| formula | symmetry | system | theory | remark | result |
|---|---|---|---|---|---|
| Ba4 Pd1 S6 (01-12) surface | #167 | from the bulk band edges | ML-r2SCAN meta-GGA | - | IP 3.0 eV |
| Ga1 Ir4 Sc3 | #47 | - | ML-r2SCAN meta-GGA | - | heat of formation -1.0 eV atom⁻¹ |
| NaGa(CO3)(OH)2 | #74 | - | ML-r2SCAN meta-GGA | - | low-frequency dielectric constant 7 |
| TlSi3TaO9 | P-6c2 | at 300 K | ML-r2SCAN meta-GGA | - | lattice thermal conductivity without isotope scattering 1.4 W m-1 K-1 |
| a-Sn17.2Zn9Ga6.4Hf4.9O62.6 | - | - | ML-r2SCAN meta-GGA | a learned potential made the glass | zero-frequency dielectric constant 15 |
| Cu2 Mg1 S1 Sn1 Te3 | #8 | magnesium-site vacancy (V_Mg) | ML-r2SCAN+rVV10 with HSE06 band edges | further charges may be stable | (0/-) CTL above the VBM 0.1 eV |
| Y4Hf3O12 | P-1 | Zr on Y's site, in the growth that favours it most | ML-r2SCAN with HSE06 band edges | further charges may be stable | ΔHf (EF = E_VBM + Eg/2) -1.2 eV |
| As1 B1 O3 Ra3 | #194 | potassium substituting for radium (K_Ra) | ML-r2SCAN with HSE06 band edges | further charges may be stable | (0/-) CTL above the VBM 0.2 eV |
| 4H-SiC channel with an amorphous ScLuO3 dielectric | - | - | ML-r2SCAN with hybrid band edges | a learned potential made the glass; this method failed a lab check | electron injection barrier 0.4 eV |
| B-terminated dimolybdenum boride (001) covered by CuAu(101) | - | - | ML-r2SCAN+rVV10 | this method failed a lab check | ideal work of separation 3.0 J m-2 |
| Ca3Ta2O9 | C2/c | - | ML-r2SCAN meta-GGA | - | ε∞ 4.0 |
| Mg1 O5 Os2 | #44 | - | ML-r2SCAN meta-GGA | - | predicted VBM–CBM gap 0.0 eV |
| amorphous SiO2/HfO2 with an oxide layer of 75% Dy and 25% Gd | - | - | ML-r2SCAN meta-GGA | a learned potential made the glass; this method failed a lab check; the HfO2 is largely crystalline | change in threshold voltage -0.40 V |
| amorphous B55Si36Ti9 oxide | - | - | ML-r2SCAN+rVV10 | a learned potential made the glass | ΔEf -2.8 eV atom⁻¹ |
| Ag3 Bi1 S3 | #14 | - | ML-r2SCAN meta-GGA | - | low-frequency dielectric constant 21 |
| YIn/cadmium selenide (000-1) metal-semiconductor junction | - | - | ML-r2SCAN with HSE06 band edges | this method failed a lab check | electron barrier height -0.3 eV |
| Ag2 Ce2 O5 | #1 | - | ML-HSE06 hybrid DFT | - | predicted VBM–CBM gap 2.6 eV |
| C7H6N4O4 | #2 | - | ML-HSE06 hybrid DFT | - | ε∞ 3.1 |
| a-Si20.6K12.5B4.4Zr2.8O59.7 | - | - | ML-r2SCAN+rVV10 | a learned potential made the glass | elastic modulus 38 GPa |
| junction between AlP0.6875As0.3125 and AlSb0.5P0.5, coherently strained to (110)-oriented GaAs | - | - | ML-HSE06 with spin–orbit coupling | this method failed a lab check | conduction band offset of AlP0.5Sb0.5 with respect to AlAs0.3125P0.6875 -0.1 eV |
| K6 O9 S2 | #225 | - | ML-r2SCANh | - | predicted VBM–CBM gap 3.5 eV |
| Cu3S2 | P21 | - | ML-r2SCAN+rVV10 | - | shear modulus 27 GPa |
| Ca1 Sn4 | #12 | - | ML-r2SCAN meta-GGA | - | electrical resistivity at 300 K 38 micro-ohm cm |
| SrAl2Ti2O8 | C2/c | (100) surface | ML-r2SCAN meta-GGA | - | IP 6.6 eV |